formula; symmetry; method; plasma frequency ωp [eV]
ZrPtAl5; P4/mmm, no. 123; ML-r²SCAN; 5.1
NiIn3Sn2Te8; R3m, no. 160; ML-r²SCAN; 1.8
LiMgGa4; P-3m1, no. 164; ML-r²SCAN; 6.1
Nb2CuPd6; Fmmm, no. 69; ML-r²SCAN; 4.1
Er2Mg2Ru; I4/mmm, no. 139; ML-r²SCAN; 4.6
MgIn20PdRhAu; P-6m2; ML-r²SCAN; 5.2
Ag2Ga3Al3; C2/m, no. 12; ML-r²SCAN; 7.6
NiPd12Ga3; P4/mmm; ML-r²SCAN; 3.6
CaIn6Sn2; P-3m1, no. 164; ML-r²SCAN; 5.6
V4Mo3Tc; Pmmm; ML-r²SCAN; 6.9
Y2TaC2; C2/c; ML-r²SCAN; 2.7
CaPt3As; P21, no. 4; ML-r²SCAN; 2.8